| Crystal | Functional | Remark | Elastic modulus [GPa] |
|---|---|---|---|
| a-Ge39Te30Sb20In11 | ML-r2SCAN+rVV10 | a learned potential made the glass | 37.8 |
| a-Al0.63Si0.37O0.77N0.61 | ML-r2SCAN+rVV10 | a learned potential made the glass | 183 |
| a-K82H18 (2.129 g/cc) | ML-r2SCAN+rVV10 | a learned potential made the glass | 21.1 |
| a-Ga2O3-HfO2-In2O3 (36.4 mol% Ga2O3 and 18.6 mol% In2O3, balance HfO2) | ML-r2SCAN+rVV10 | a learned potential made the glass | 121 |
| Fe51P25Ta13Si11 amorphous alloy | ML-DFT (r2SCAN) | a learned potential made the glass; the modulus is about 15% above a fully relaxed glass's | 163 |
| amorphous MgO-doped Al2O3 (14.8 mol% MgO) | ML-r2SCAN+rVV10 | a learned potential made the glass | 157 |
| amorphous Ga2O3/SiO2-doped SnO2 (13 mol% Ga2O3 and 5.6 mol% SiO2) | ML-r2SCAN+rVV10 | a learned potential made the glass | 126 |
| a-Te57Ge23Sb20 | ML-r2SCAN+rVV10 | a learned potential made the glass | 23.0 |
| a-Sc2O3-ZrO2-HfO2-SiO2 (31.6 mol% Sc2O3, 28.9 mol% HfO2 and 5.3 mol% SiO2, balance ZrO2) | ML-r2SCAN+rVV10 | a learned potential made the glass | 139 |
| a-C56Co33H11 (2.221 g/cc) | ML-r2SCAN+rVV10 | a learned potential made the glass | 197 |
| a-Zn52Te36Sb12 | ML-r2SCAN+rVV10 | a learned potential made the glass | 42.4 |
| a-Te62As29Sc9 | ML-r2SCAN+rVV10 | a learned potential made the glass | 21.4 |
| a-Si0.92Y0.08O0.5N0.97 | ML-r2SCAN+rVV10 | a learned potential made the glass | 185 |
| a-Si0.5N0.14H0.36 (2.027 g/cc) | ML-r2SCAN+rVV10 | a learned potential made the glass | 72 |
| amorphous La2O3-doped ZrO2 (18.3 mol% La2O3) | ML-r2SCAN+rVV10 | a learned potential made the glass | 116 |
| amorphous Mo93La7 oxide | ML-r2SCAN+rVV10 | a learned potential made the glass | 41.3 |